Properties predicted by machine learning for possibly hypothetical materials:

When ZnO(0001)A (P6_3mc) covered by CuAl2(211) (I4/mcm) is calculated with ML-r2SCAN+rVV10, the dipole-induced potential shift at the interface is -0.03 eV.